ordered In0.5Ga0.5N in I-42d, #122, Sn_In defect | ML-HSE06 (remark: further charges may be stable) | ε(+1/0) − E_v 1.47 eV